Output of a DFT surrogate for possibly hypothetical materials (not calculations).

ML-r2SCAN+rVV10 shifted to the HSE06 gap run on triclinic C₁₈H₂₄CuN₂O₁₆S₂ in P1̄ finished: ideal solar conversion efficiency of a 0.5 micron thick PV cell without phonon-assisted absorption = 0 %